# Estimates from a network trained on simulations for possibly hypothetical materials

CrMnZrN (space group P-3m1) by ML-r²SCAN -> estimated electronic band gap 0.00 eV